# Values estimated by a neural network for known or invented materials (not first-principles results)

We ran ML-r2SCAN with hybrid band edges on 4H-SiC covered by PrO1.09N0.27 (remark: a learned potential made the glass; this method failed a lab check; 4f levels left out) and found that its electron barrier height is -0.4 eV.